Rough figures, taken from calculations and perturbed at random

{"formula": "monoclinic HfO2", "sg": "P21/c", "case": "F on O's site next to Y on Hf's site", "xc": "approximate HSE06", "Eb (F_O⁺¹ + Y_Hf⁰ ⇌ (F_O-Y_Hf)⁺¹, > 0 is attractive) [eV]": 0.37}
{"formula": "rutile O2Ti", "sg": "P42/mnm", "case": "V_Ti-V_O associate", "xc": "approximate HSE06", "remark": "sensitive to the host's soft mode", "Eb (Fermi level in the middle of the gap, > 0 is attractive) [eV]": 0.94}